Estimated by a model fitted to DFT

Calculations on Mn_Hf-Beᵢ in monoclinic HfO₂ [P2₁/c, No. 14] with ML-HSE06 (remark: shallow levels aren't counted) yield a (3+/2+) CTL above the VBM of 0.57 eV. Calculations on Cl_O-Mo_Ga in beta-Ga₂O₃ with estimated HSE06 (remark: shallow levels aren't counted) yield a (3+/2+) CTL above the VBM of 1.59 eV. Calculations on migration of the chromium interstitial in Al₂O₃ [R3̄c, No. 167] (corundum, q = +2) with estimated r2SCAN yield a migration barrier of 3.8 eV. With surrogate HSE06, we obtain for C_O-Nᵢ in HfZrO₄ [Pc, No. 7] (an ordered alloy) an Eb (positive if bound) for Fermi level at the host's own trapped hole's level of -3.22 eV. With surrogate HSE06, we obtain for the complex formed by a scandium dopant on a silicon site and vanadium in an interstitial position in 4H-SiC an Eb (positive if bound) for (Sc_Si-vanadiumᵢ)⁰ formed from Sc_Si¹⁻ + vanadiumᵢ¹⁺ of 1.18 eV. Calculations on migration of the zirconium interstitial in Si [Fd3̄m, No. 227] (diamond-cubic, q = +1) with ML-predicted r2SCAN yield a migration barrier of 2.36 eV. Calculations on Li_Si-Liᵢ in quartz (SiO₂) [P3₂21, No. 154] with ML-predicted HSE06 yield an Eb (positive if bound) for neutral defects of 7.71 eV. Calculations on F_N-Re_Ga in wurtzite GaN with ML-HSE06 (remark: shallow levels aren't counted) yield a (1+/0) CTL below the CBM of 0.51 eV. With surrogate HSE06, we obtain for Sc_Si-Zr_Si in beta-Si₃N₄ (remark: shallow levels aren't counted) a (0/1−) CTL above the VBM of 0.68 eV. Calculations on As_Sn-Hf_Sn in rutile SnO₂ [P4₂/mnm, No. 136] with surrogate HSE06 yield an Eb (positive if bound) for (As_Sn-Hf_Sn)¹⁻ formed from As_Sn¹⁻ + Hf_Sn⁰ of 0.28 eV. With ML-HSE06, we obtain for Ti_B-v_B in zinc-blende BAs an Eb (positive if bound) for (Ti_B-v_B)⁰ formed from Ti_B¹⁺ + v_B¹⁻ of 1.31 eV. Calculations on Fe on In's site next to a vacancy of O in bixbyite In2O3 [Ia-3] with ML-HSE06 yield an Eb (positive if bound) for (Fe_In-v_O)¹⁺ formed from Fe_In¹⁻ + v_O²⁺ of 1.36 eV. Calculations on migration of the molybdenum interstitial in ZnTe [F4̄3m, No. 216] (zinc-blende, q = +1) with estimated r2SCAN yield a migration barrier of 0.99 eV. Calculations on Hf_Mg-Nb_Mg in B1 MgO with ML-HSE06 (remark: shallow levels aren't counted) yield a (4+/3+) CTL below the CBM of 3.77 eV. Calculations on the complex formed by a boron dopant on a zirconium site and vanadium in an interstitial position in monoclinic ZrO₂ [P2₁/c, No. 14] with surrogate HSE06 yield an Eb (positive if bound) for neutral defects of 4.76 eV. Calculations on migration of the iron interstitial in ZnSe [F4̄3m, No. 216] (zinc-blende, q = 0) with surrogate r2SCAN yield a migration barrier of 0.49 eV. Calculations on Feᵢ-Kᵢ in wurtzite AlN [P6₃mc, No. 186] with ML-estimated HSE06 (remark: shallow levels aren't counted) yield a (1+/1−) CTL above the VBM of 5.29 eV. With estimated r2SCAN, we obtain for vacancy-assisted diffusion of substitutional strontium on gallium sites in GaP [F4̄3m, No. 216] (zinc-blende, q = -4) a migration barrier of 2.46 eV. With ML-HSE06, we obtain for Sc on Zn's site next to interstitial H in wurtzite ZnO [P63mc] an Eb (positive if bound) for (Sc_Zn-Hᵢ)⁰ formed from Sc_Zn¹⁺ + Hᵢ¹⁺ + 2 e⁻ of -0.38 eV. With ML-r2SCAN, we obtain for vacancy-assisted diffusion of substitutional iodine on titanium sites in TiN [Fm3̄m, No. 225] (rock-salt) a migration barrier of 4.04 eV. Calculations on Al_La-Feᵢ in A-La₂O₃ with estimated HSE06 yield an Eb (positive if bound) for (Al_La-Feᵢ)¹⁺ formed from Al_La⁰ + Feᵢ¹⁺ of 0.63 eV.